{"formula": "LiTaO₃(101̄0)/Al(001) interface", "xc": "ML-r²SCAN+rVV10", "remark": "this method failed a lab check", "interfacial cleavage energy [J m-2]": 1.02}
{"formula": "YLuO3/SrZrO3 on SrSnO3(001)", "xc": "an ML model of a dielectric-dependent hybrid + SOC", "remark": "this method failed a lab check", "conduction-band edge of the second layer above that of the first layer [eV]": -1.37}
{"formula": "In₀.₆₂₅Al₀.₃₇₅As–In₀.₁₈₇₅Al₀.₃₁₂₅Ga₀.₅P heterointerface on InP(001)", "xc": "ML-HSE06 + SOC", "remark": "this method failed a lab check", "conduction-band edge of the second layer above that of the first layer [eV]": 0.16}
{"formula": "Mo₃Si/AlGaN₂(0001̄) Schottky junction", "xc": "ML-r2SCAN", "interface energy E_int [J m-2]": 1.69}
{"formula": "Hf₃Ti₄PtRh₅", "sg": "I4/mmm, No. 139", "xc": "ML-r2SCAN", "plasma frequency [eV]": 4.11}
{"formula": "amorphous Sc43Ti37Si20 oxide", "xc": "an ML model of a learned potential", "ρ [g cm⁻³]": 3.68}
{"formula": "SiO₂-B₂O₃-ZnO glass (molar ratio 59.4:21.2:19.4)", "xc": "ML-r²SCAN+rVV10", "remark": "a learned potential made the glass", "Young's modulus (Y) [GPa]": 47.3}
{"formula": "R3̄ ZnTiO₃(0001) with a P6̄m2 NbN(101̄0) overlayer", "xc": "ML-r²SCAN+rVV10 with HSE06 band edges", "remark": "this method failed a lab check", "electron Schottky barrier [eV]": 3.10}
{"formula": "C2/m HgCdO₂(111̄) with a P6₃/mmc C(0001) overlayer", "xc": "ML-r²SCAN+rVV10 with HSE06 band edges", "remark": "this method failed a lab check", "electron Schottky barrier [eV]": 0.50}
{"formula": "amorphous Ta67Mg33 oxide", "xc": "ML-r2SCAN", "remark": "a learned potential made the glass", "ε(0)": 16.4}
{"formula": "Hg₀.₅₆₂₅Mg₀.₄₃₇₅S–Hg₀.₁₂₅Zn₀.₆₈₇₅Cd₀.₁₈₇₅Se heterointerface on InP(001)", "xc": "ML-HSE06 + SOC", "remark": "this method failed a lab check", "valence-band edge of the first layer above that of the second layer [eV]": -0.54}
{"formula": "Cmcm ZrSi2(010) on Pbam Pb3O4(110)", "xc": "ML-r²SCAN+rVV10", "remark": "this method failed a lab check", "work of separation (WoS) [J m-2]": 2.49}
{"formula": "F-43m BN(110) on R-3 MnTiO3(01-12)", "xc": "ML-r²SCAN+rVV10 with HSE06 band edges", "valence-band edge of the film above that of the substrate [eV]": -0.24}
{"formula": "Au₃H₁₄FInN₂O₆P₂", "sg": "P1̄, No. 2", "xc": "ML-r²SCAN+rVV10", "CBM effective mass [mₑ]": 0.64}
{"formula": "Ag₃PSe₄", "sg": "Pna2₁, No. 33", "case": "Se-site vacancy, under the most favorable growth conditions for the defect", "xc": "ML-r²SCAN with HSE06 band edges", "remark": "further charges may be stable", "ΔHf (EF = E_VBM + Eg/2) [eV]": 1.03}
{"formula": "Y₃PbTe", "sg": "Pm3̄m, No. 221", "xc": "ML-r²SCAN+rVV10", "formation energy from the elements [eV atom⁻¹]": -0.85}
{"formula": "Pd₃Rh₅/AlN(101̄0) Schottky junction", "xc": "ML-r2SCAN", "interface energy E_int [J m-2]": 2.32}
{"formula": "LaAl₀.₅Lu₀.₅O₃–NaTaO₃ heterointerface on PbHf₀.₂₅Sn₀.₇₅O₃(001)", "xc": "an ML model of a dielectric-dependent hybrid + SOC", "remark": "this method failed a lab check", "valence-band edge of the first layer above that of the second layer [eV]": 0.13}
{"formula": "Cd₄MnTeSe₄", "sg": "I4̄, No. 82", "case": "(112) facet", "xc": "ML-r²SCAN+rVV10", "VBM depth below vacuum [eV]": 5.70}
{"formula": "GaAl₄As₅", "sg": "I4̄, No. 82", "case": "(100) facet", "xc": "ML-RPBE", "Ead of H using RPBE [eV]": 0.66}
{"formula": "GaP (gallium phosphide)", "sg": "F4̄3m, No. 216", "case": "Sc-on-Ga substitution, under the most favorable growth conditions for the defect", "xc": "ML-r²SCAN with HSE06 band edges", "remark": "further charges may be stable", "ΔHf (EF = E_VBM + Eg/2) [eV]": 1.84}
{"formula": "amorphous Ge₀.₉Hf₀.₁O₂ on top of GaN", "xc": "ML-r²SCAN with hybrid band edges", "remark": "a learned potential made the glass; this method failed a lab check", "conduction-edge offset (insulator relative to the semiconductor) [eV]": 1.08}
{"formula": "LaPdGa₄", "sg": "Cmcm, No. 63", "xc": "ML-r2SCAN", "plasma frequency [eV]": 4.51}
{"formula": "AlCr3VSe8", "sg": "R3m", "xc": "ML-r2SCAN", "compression modulus [GPa]": 60}
{"formula": "Cr4Ag2PbO9", "sg": "P21/m", "case": "(10-1) surface", "xc": "ML-RPBE", "Ead of H using RPBE [eV]": -0.31}
{"formula": "Ge₀.₉₈Sc₀.₀₂O₁.₂₈N₀.₄₇ glass", "xc": "an ML model of a learned potential", "ρ [g cm⁻³]": 3.73}
{"formula": "crystalline V₃WN₄ on an amorphous HfSiO₄ substrate", "xc": "ML-r2SCAN", "remark": "a learned potential made the glass", "unrelaxed W_sep [J m-2]": 1.09}
{"formula": "ZnB2S4", "sg": "Fd-3m", "case": "interstitial B", "xc": "ML-r²SCAN with HSE06 band edges", "remark": "further charges may be stable", "(+/0) defect level above the top of the valence band [eV]": 1.89}
{"formula": "ZrO₂-Ta₂O₅-HfO₂ glass (molar ratio 62.9:14.3:22.9)", "xc": "ML-r²SCAN+rVV10", "remark": "a learned potential made the glass", "energy of formation ΔEf [eV atom⁻¹]": -3.50}
{"formula": "Mg2Cd2TeS3", "sg": "Cm", "case": "temperature: 300", "xc": "ML-r²SCAN+rVV10", "r2SCAN-BTE orientationally averaged lattice thermal conductivity at 300 K in the isotopically pure limit [W m-1 K-1]": 4.7}
{"formula": "NiAs₂/InP(100) Schottky junction", "xc": "ML-r²SCAN with HSE06 band edges", "remark": "this method failed a lab check", "electron Schottky barrier [eV]": 0.51}
{"formula": "La₆Ga₈Si₉Ag₄Pt₁₂", "sg": "I4/m, No. 87", "xc": "ML-r2SCAN", "formation energy from the elements [eV atom⁻¹]": -0.89}